{"compound": "Co₂Cu₃NiSe₉", "space_group": "P4₂/mnm, tetragonal", "method": "ML-r²SCAN", "estimated band gap [eV]": 0.00}
{"compound": "Pd₈Se₉", "space_group": "P2₁/m, monoclinic", "method": "ML-r²SCAN", "energy of formation [eV per atom]": -0.33}
{"compound": "V3Sn on SiGe(110)", "method": "ML-r²SCAN", "interface energy [J/m²]": 0.49}
{"compound": "CaMoO₄(213) surface", "space_group": "I4₁/a, tetragonal", "method": "ML-r2SCAN+U", "surface energy [J/m²]": 0.67}